Compound; Symmetry; Case; Functional; Remark; Transition level below conduction band (+1/0) [eV]
PtSnSe; Pca21; interstitial H; ML-r2SCAN with HSE06 band edges; further charges may be stable; 0.00
Ca4Nb2O9; P-62c; Tm on Ca's site; ML-DFT-HSE06; "further charges may be stable; 4f levels left out"; 0.81
LiGaSeS; R3m; V on Ga's site; ML-DD-RSH-CAM; further charges may be stable; 2.19
In2BAs3O12; P63/m; Mg on In's site; ML-r2SCAN with HSE06 band edges; further charges may be stable; 4.36
Ni5OTe4; I-4m2, tetragonal; Cl_O center; ML-r2SCAN with HSE06 band edges; further charges may be stable; 0.20
Li2(BF4)F; C2/c, monoclinic; H_i center; ML-r2SCAN with HSE06 band edges; further charges may be stable; 4.02
Sr2In2O5 (strontium indium oxide); C2/m, monoclinic; Sn_In center; ML-r2SCAN with HSE06 band edges; further charges may be stable; 0.00
Sr2AlO2N; Cmc21, orthorhombic; In_N center; ML-DFT-HSE06; further charges may be stable; 1.38
zinc metastannate; R3c, rhombohedral; Sb_Sn center; ML-DFT-HSE06; further charges may be stable; 0.00
CdHf(BO3)2; R-3; B on Cd's site; ML-DD-RSH-CAM; further charges may be stable; 1.59
boron disulfide; P21/c, monoclinic; F_S center; ML-DFT-HSE06; further charges may be stable; 2.52
HgSbO3; C2/c, monoclinic; W_Sb center; ML-r2SCAN with HSE06 band edges; further charges may be stable; 0.32
Ta4Ir5As5 (tantalum iridium arsenide); I-4, tetragonal; S_As center; ML-DFT-HSE06; further charges may be stable; 0.04
Li4SrP2; R-3m; Hf on Sr's site; ML-r2SCAN with HSE06 band edges; further charges may be stable; 0.17
Sr3GaN3 (strontium gallium nitride); P63/m, hexagonal; Gd_Sr center; ML-r2SCAN with HSE06 band edges; "further charges may be stable; 4f levels left out"; 0.01
In2Cr2Se6 (indium chromium selenide); P21/c, monoclinic; v_Se center; ML-r2SCAN+rVV10 with HSE06 band edges; further charges may be stable; 0.84
double perovskite Ca2LaTaO6; -; Zr_La center; ML-DD-RSH-CAM; further charges may be stable; 0.90
BaMgPF; P4/nmm, tetragonal; C_P center; ML-DD-RSH-CAM; further charges may be stable; 2.16
K2ZrSi3O9; P63/m; V on Zr's site; ML-r2SCAN with HSE06 band edges; further charges may be stable; 4.55
CsK2Ho(AsSe4)2; P-3m1, trigonal; Cl_Se center; ML-DD-RSH-CAM; "further charges may be stable; 4f levels left out"; 1.10
magnesium selenide; Fm-3m, cubic; Au_Mg center; ML-r2SCAN+rVV10 with HSE06 band edges; further charges may be stable; 1.99
BeCdSn2As4 (beryllium cadmium tin arsenide); I-4, tetragonal; Ca_Sn center; ML-DFT-HSE06; further charges may be stable; 0.77
BeSiAsP; I212121; Nb on Si's site; ML-r2SCAN with HSE06 band edges; further charges may be stable; 1.09
magnesium oxide; -; Br_O center; ML-DFT-HSE06; further charges may be stable; 0.13